crystal	symmetry	method	remark	highest Γ-point phonon frequency [cm^-1]
NaLi₆IrO₆	C2/m	ML-r2SCAN+U	without LO-TO splitting	712
scandium nickel borocarbide (ScNi₂B₂C)	I4/mmm	ML-r²SCAN	without LO-TO splitting	1333